Surrogate-model predictions for materials that may not exist (not simulated directly).

- MgCaTe₂ (space group I4̄2d), neutral Mg-site vacancy (VMg), under magnesium-rich conditions: ML-r2SCAN+rVV10 E_form 4.41 eV
- LiNbO₃ (112̄0)/SiS₂ (110) heterointerface: ML-r2SCAN+rVV10 with HSE06 band edges hole barrier from LiNbO₃ into SiS₂ -1.41 eV
- HfFeSb (space group F4̄3m): ML-r2SCAN, quasi-harmonic to first order αV/3 at 300 K (r2SCAN) 8.8 10⁻⁶/K
- KErGeO₄ (space group Pnma), neutral O-site vacancy (VO), under oxygen-rich conditions: ML-DFT-HSE06 E_form 3.93 eV